Machine-learning estimates, not calculations

* zinc-blende AlAs [F-43m], nearest-neighbor pair of tellurium substituting for arsenic and antimony in place of one aluminum atom: ML-HSE06 (remark: shallow levels aren't counted) location of ε(0/-1) above the valence band edge 2.08 eV
* HfO2 [Pca21], Mo on Hf's site next to interstitial H: ML-predicted HSE06 (remark: shallow levels aren't counted) transition level above valence band (-1/-2) 4.66 eV
* 4H-SiC, Sc on Si's site next to interstitial K: estimated HSE06 (remark: shallow levels aren't counted) energy of the +1/0 transition above the valence band top 0.15 eV
* θ-Al2O3, single F interstitial directly beside Ti on the Al sublattice: ML-predicted HSE06 (remark: shallow levels aren't counted) thermodynamic +1/0 level above the valence band 0.64 eV
* beta-Ga2O3, interstitial F next to interstitial O: estimated HSE06 (remark: shallow levels aren't counted) +2/+1 thermodynamic level (from VBM) 0.2 eV
* β-Si3N4, single Li atom replacing Si next to a vacancy on the N sublattice: ML-HSE06 (remark: shallow levels aren't counted) ε(+1/0) referenced to the valence band edge 0.86 eV
* monoclinic ZrO2, complex of indium in place of one zirconium atom and substitutional magnesium on the zirconium sublattice: surrogate HSE06 (remark: shallow levels aren't counted) thermodynamic -1/-3 level above the valence band 1.73 eV
* HfZrO4 [Pc], P substituting for O in the first coordination shell of the Si-on-Hf substitution, an ordered alloy: surrogate HSE06 (remark: shallow levels aren't counted) position of the +3/+1 level above the VBM 2.83 eV